Estimated by a model fitted to DFT

| Crystal | Space group | System | Theory | Neutral-state association energy [eV] |
|---|---|---|---|---|
| HfZrO4 | Pc | nearest-neighbour configuration of a single Ta atom replacing Zr and one Ti atom in place of a host Zr atom, an ordered alloy | estimated HSE06 | 1.19 |